Q: What does ML-HSE06 give for SrMn₄Fe₃F₁₉ (space group I4/mcm)?
A: The high-frequency dielectric constant is 2.5.

Q: What does ML-r²SCAN give for Sr₄ZrO₆ (space group R3̄c)?
A: The clamped-ion permittivity ε∞ computed with the r2SCAN functional is 3.8.

Q: What does ML-HSE06 give for Pr12PN2Cl9O9 (space group P-1)?
A: The high-frequency dielectric constant is 4.2.

Q: What does ML-HSE06 give for C₂₀H₂₀I₂N₈ (space group P1̄)?
A: The high-frequency dielectric constant is 3.1.

Q: What does ML-r²SCAN give for Li₈Te₂BrF₃ (space group I4̄c2)?
A: The high-frequency dielectric constant is 3.6.

Task: estimate the ML-r²SCAN result for C10H12MnO4P (space group P-1).
Answer: high-frequency dielectric constant 2.9

Task: estimate the ML-r2SCAN+U and HSE06 result for SrBi9AsO19 (space group P-1).
Answer: high-frequency dielectric constant 5.2

Q: What does ML-HSE06 give for Ba₂Sb₂O₂Te₃ (space group C2/m)?
A: The high-frequency dielectric constant is 12.

Q: What does ML-HSE06 give for Sm₂Sr₂GeO₇ (space group P4̄2₁m)?
A: The high-frequency dielectric constant is 3.4.

Q: What does ML-r²SCAN give for CsTiS₃ (space group P1̄)?
A: The clamped-ion permittivity ε∞ computed with the r2SCAN functional is 5.4.

Q: What does ML-r²SCAN give for In₂SiS₅ (space group P1)?
A: The clamped-ion permittivity ε∞ computed with the r2SCAN functional is 5.3.

Q: What does ML-r2SCAN and r2SCAN+rVV10 give for MgZnTeSe (space group R3m)?
A: The high-frequency dielectric constant is 5.8.